Formula; Symmetry; System; Theory; Remark; Result
Cs5NpHgF12; #113; -; ML-HSE06; -; predicted band gap 2.8 eV
Tl6Ta5ReOBr4F30; #1; -; ML-r²SCAN; -; electronic permittivity by r2SCAN 2.8
GaPSb (6.25% Sb)–AlAs heterointerface, coherently strained to (110)-oriented AlAs0.5P0.5; -; -; ML-HSE06 + SOC; this method failed a lab check; electron barrier from the first layer into the second -0.3 eV
ordered Hg0.125Mg0.875TeO4; #5; -; ML-r²SCANh; -; predicted band gap 3.1 eV
glassy TiO2-ZnO-Ta2O5 (molar ratio 41.4:40.2:18.3); -; -; ML-r²SCAN+rVV10; a learned potential made the glass; density 6.0 g/cm³
Zn9Sn; C2/m; (31-1) surface; an ML model of the study of adsorption in HSE06+D4 (starting from r²SCAN's structures); -; adsorption energy of O by HSE06+D4 0.3 eV
F-43m ErAuSn(100) on Pn-3m SiC2N4(100); -; -; ML-r²SCAN+rVV10; this method failed a lab check; work of separation 1.3 J/m²
HfCu2Al2; #1; -; ML-r²SCAN; -; predicted band gap 0.0 eV